According to ML-r2SCAN, the (110) facet of CaO$_3$Os (Pm$\bar{3}$m) has a WF of 4.6 eV.